# Surrogate-model predictions for real and hypothetical materials

Br<sub>4</sub>O<sub>7</sub>OsRbSn<sub>5</sub> [P-1, triclinic] / ML-r²SCAN+rVV10 / enthalpy of formation: -1.30 eV atom⁻¹
Nb2NiAl2 [Immm] / ML-DFT-r2SCAN / enthalpy of formation: -0.44 eV atom⁻¹
AgP<sub>3</sub>Ti<sub>5</sub> [R-3m, rhombohedral] / ML-DFT-r2SCAN / enthalpy of formation: -0.97 eV atom⁻¹
MgNiO<sub>4</sub>Te [Imma, orthorhombic] / ML-DFT-HSE06 / enthalpy of formation: -1.53 eV atom⁻¹